# Properties predicted by machine learning for real and hypothetical materials (not first-principles results)

We ran ML-r2SCAN+rVV10 with HSE06 band edges on Mg₂Sn(111) grown on Cu₃NbSe₄(110) and found that its valence band offset ΔEv (positive if lower in the substrate) is 1.71 eV. We ran ML-r2SCAN+rVV10 with HSE06 band edges on Ge₄As₂Te₇(0001) grown on Cu₂O(111) and found that its valence band offset ΔEv (positive if lower in the substrate) is 0.70 eV.